Compound  Theory  Valence offset (film less substrate) [eV]
film of cubic strontium sulfide (100) on trigonal silica(10-11), coincidence cell 2  ML-r2SCAN+rVV10 with HSE06 band edges  2.63